Throughout this document, values are a machine-learned model's estimates of what the named functional would produce, not calculations or measurements. Some random noise has been added.

For reference, the ML-predicted HSE06 association energy for neutral pair from neutral constituents (positive = bound) for the Te–Mo complex (Te_O–Mo_Sc) in cubic scandium sesquioxide (Ia-3) is 1.2 eV.
Note on a single Mg2Bi2V defect in diamond-cubic Ge: total neutral-cluster binding energy with ML-predicted HSE06 is 5.9 eV.
With the ML-predicted HSE06 functional, the binding energy (positive if they attract) (between neutral defects) for Bi on Ga's site next to interstitial O in wurtzite GaN (P63mc) works out to 2.2 eV.
The binding energy of the complex (neutral defects, positive if bound) for gold on the silicon site paired with oxygen on the germanium site (Au_Si–O_Ge) in zinc blende Si₀.₅Ge₀.₅ (ordered alloy), according to ML-predicted HSE06, is 1.7 eV.
This section concerns interstitial hafnium complexed with a germanium vacancy in diamond-cubic germanium (Fd3̄m), whose pair binding energy (positive if bound) for neutral defects in ML-predicted HSE06 is 2.91 eV.
For aluminum occupying one Si site at the plane of contact between AuSn and Si(100) (remark: an idealized interface), ML-predicted r2SCAN gives the segregation energy as -1.39 eV.
Entry for interstitial copper at the interface that Si(110) forms with PtGe2 (CaCl2 type) (remark: an idealized interface): ML-predicted r2SCAN energy of segregation (dopant at the optimal interface site minus dopant in the semiconductor) = about -1.6 eV.
For substitutional boron on the Ge site located at the Ge(100)/ScGe boundary (remark: an idealized interface), the segregation energy (minimum dopant energy over interface sites minus its energy within the semiconductor) at the ML-predicted r2SCAN level of theory is about -0.7 eV.
As for the C_As-B_i associate in zinc-blende aluminium arsenide (F-43m, no. 216), the pair binding energy (neutral defects, > 0 is attractive) with ML-predicted HSE06 comes out at 3.64 eV.
